Machine-learning estimates, not calculations

estimated r²SCAN+rVV10 predicts that Pm-3m VTc(100) grown on Pmc2_1 AlGaN2(010) [wurtzite (10-10)] (remark: this method failed a lab check: work of separation) has a work of interfacial separation of 3.11 J m-2.
estimated r²SCAN+rVV10 gives P63/mmc Hf(10-10) on I4/mcm Ta2Ni(211) a work of interfacial separation of 4.53 J m-2.
estimated r²SCAN+rVV10 predicts that Fm-3m CoSi2(110) grown on Fm-3m ScSe(100) has a work of interfacial separation of 2 J m-2.
estimated r²SCAN+rVV10 gives CuPd(110) on Ti-ended Ti5Si3(10−11) (Mn5Si3 structure) (remark: this method has passed no lab check, and failed one on pairs that react) a work of separation (WoS) of 4.06 J m-2.